Predictions of a model fitted to DFT for materials that may not exist (not first-principles results).

ML-r²SCAN+rVV10 gives double-layer Nb2CS2 (remark: this method failed a lab check) a separation work of 0.384 J m-2.
ML-r2SCAN gives Mg2GaNbN4 in Pmn21, No. 31 an enthalpy of formation of -1.05 eV per atom.
ML-r2SCAN gives a dilute Ru impurity in gold a dissolution energy from the elemental solute of 1.41 eV.
ML-r²SCAN+rVV10 gives Be and Hg on each other's sites in Hg3BeTe4 in I-42m (charge: 0) a total energy change on exchanging the positions of two nearby atoms of 0.18 eV.
ML-r2SCAN predicts that DyAg5Al7 in Imm2, No. 44 has a bulk modulus K of 102 GPa.
ML-r²SCAN+rVV10 predicts that a (100)-oriented MoSi surface in Pm-3m, No. 221 has a WF of 4.48 eV.
ML-r²SCAN+U gives Nb2AlFeSb2O14 in Cmmm, No. 65 a hole effective mass of 2.08 m_e.
ML-r²SCAN with hybrid band edges predicts that the amorphous Sc0.8Si0.2O1.6/GaN interface (remark: a learned potential made the glass; this method failed a lab check) has a conduction band discontinuity ΔEc (positive if higher in the insulator) of 2.30 eV.
ML-r2SCAN predicts that amorphous Hf81Mg12Zn7 oxide (remark: a learned potential made the glass) has an εs of 18.4.
ML-r2SCAN predicts that Sc2Tc2Sn12B9 in Cm has a bulk modulus K of 88 GPa.
ML-r2SCAN predicts that Cu with Au in solid solution (800 K) has a ΔG_seg (bulk → GB) of -0.32 eV.
ML-r2SCAN predicts that a-SiO2–B2O3–Nb2O5–Lu2O3 (63 mol% SiO2, 21.9 mol% B2O3, 10.3 mol% Nb2O5, 4.8 mol% Lu2O3) (remark: a learned potential made the glass) has an εs of 5.66.
ML-r2SCAN gives ScBe13 in Fm-3c, No. 226 a free-carrier plasma frequency of 4.22 eV.
ML-r2SCAN gives SrCaPd2As2 in P-3m1 a predicted band gap Eg of 0.00 eV.
an ML model of a dielectric-dependent hybrid + spin-orbit coupling gives a KTa0.75Sb0.25O3/KNbO3 heterostructure, (001) orientation, at the in-plane lattice constant of SrTiO3 (remark: this method failed a lab check) a valence band discontinuity ΔEv (positive if higher in the first layer) of -0.43 eV.
ML-r2SCAN predicts that melt-quenched amorphous Si0.76Sr0.19B0.05O1.79 (remark: a learned potential made the glass) has an εs of 5.75.